Approximate values: calculated results with some random noise added.

The approximate r2SCAN result for the segregation energy from bulk In₀.₅Ga₀.₅As of B in place of Ga or In at the interface of In0.5Ga0.5As on InP(001) (1.43×10¹⁴ per cm²) is -0.18 eV.
According to approximate r2SCAN, the ΔE_seg (bulk Ge → interface) for Na as an interstitial at the interface of Si0.5Ge0.5 on Ge(001) (0.78×10¹⁴ per cm²) (remark: the alloy is an ordered stand-in) equals -0.1 eV.
We consider Be substituting for Al, Ga or In at the In₀.₅Al₀.₅P/In₀.₅Ga₀.₅P(001) interface (1.55 x 10^14 cm^-2), for which the approximate HSE06 segregation energy from bulk In₀.₅Ga₀.₅P is about 0.03 eV.
The approximate r2SCAN number for the segregation energy from bulk In₀.₅Ga₀.₅As of O in place of As or P at the interface of In0.5Ga0.5As on InP(001) (0.72×10¹⁴ per cm²) is -0.2 eV.
Our approximate HSE06 estimate of the segregation energy from bulk In₀.₅Al₀.₅P for Cd substituting for Al, Ga or In at the In₀.₅Al₀.₅P/In₀.₅Ga₀.₅P(001) interface (1.55 x 10^14 cm^-2) is -0.1 eV.
Property: segregation energy from bulk Si₀.₅Ge₀.₅; system: thallium replacing germanium or silicon at the interface of Si₀.₅Ge₀.₅ grown on (001)-oriented germanium (1.55 x 10^14 cm^-2) (remark: the alloy is an ordered stand-in); approximate HSE06 value: -0.18 eV.
Based on approximate HSE06, the segregation energy from bulk In₀.₅Al₀.₅P for substitutional Se on the P site at the In₀.₅Al₀.₅P/In₀.₅Ga₀.₅P(001) interface (1.55 x 10^14 cm^-2) is estimated at -0.1 eV.
Turning to cadmium sitting on aluminum or gallium sites where the Al₀.₂₅Ga₀.₇₅As layer meets the underlying GaAs(001) (0.78 x 10^14 cm^-2), the approximate r2SCAN segregation energy from bulk GaAs amounts to 0.0 eV.
The predicted segregation energy from bulk Si₀.₂₅Ge₀.₇₅ for the Br interstitial at the interface between the Ge layer and the underlying Si₀.₂₅Ge₀.₇₅(001) (0.79 x 10^14 cm^-2) (remark: the alloy is an ordered stand-in), using approximate r2SCAN, is about 0.08 eV.
Within approximate r2SCAN, the ΔE_seg (bulk Si → interface) for interstitial Br at the Si₀.₇₅Ge₀.₂₅/Si(001) interface (0.84 x 10^14 cm^-2) (remark: the alloy is an ordered stand-in) comes to about 0.0 eV.
